# Learned estimates of DFT results (not simulated directly)

[ML-r2SCAN] amorphous Al2O3–crystalline Ti3Ir interface, with 4.5 O/nm² at the interface (remark: a learned potential made the glass): unrelaxed W_sep = 3.2 J m⁻²
[ML-HSE06 on a learned potential's paths] SnAs2O5 [C2/c], Sn vacancy migration, ion charge: 1, path: the easiest: migration barrier = 1.5 eV
[ML-r2SCAN with HSE06 band edges] Ba2LaTaO6 [P21/c], point defect Fe_i, under the most favorable growth conditions for the defect (remark: further charges may be stable): defect formation enthalpy with the Fermi energy at midgap = 1.7 eV
[ML-r2SCAN] YRhPd6 [Pnnm]: B_0 = 160 GPa
[ML-r2SCAN] CeCo2N20 [Fd-3m], (110) surface: E_vac − E_F = 5.4 eV
[ML-r2SCAN] MnPt5Zn2 [P1]: plasma energy ħω_p = 3.1 eV
[ML-r2SCAN] CoRh5 [P4/mmm], (111) surface: CO adsorption energy (r2SCAN) = -2.2 eV
[ML-r2SCAN] LiInMo6Se8 [P1], neutral Se vacancy, Se-rich: defect formation enthalpy ΔH_f = 2.8 eV
[ML-r2SCAN] La2Tl3 [P4/m], (210) slab: E_vac − E_F = 3.3 eV
[ML-r2SCAN] Sr2Zn5InGa3Sn [Cmcm]: predicted electronic band gap = 0.0 eV
[ML-QSGW] Mg2Zn4Ga2PS7 [P-1]: predicted electronic band gap = 3.1 eV
[ML-r2SCAN+rVV10 with HSE06 band edges] monolayer arsenene on Mg(10-10) (remark: this method failed a lab check): E_c − E_F at the interface = 0.5 eV
[ML-r2SCAN+rVV10 with HSE06 band edges] PbZrO3(001) (Pbam)/Co3O4(100) (Fd-3m) heterojunction: VBO (PbZrO3 relative to Co3O4) = 0.7 eV
[ML-r2SCAN] Hf5Si3 on ZnSe(110): interfacial energy = 0.4 J m⁻²
[ML-r2SCAN+rVV10] RbYS2(11-20) (R-3m) on La2O2Se(01-11) (P-3m1), fit 2 (remark: this method failed a lab check): work of separation (WoS) = 0.7 J m⁻²
[ML-r2SCAN] Sc2HfSb [I-4]: G = 43 GPa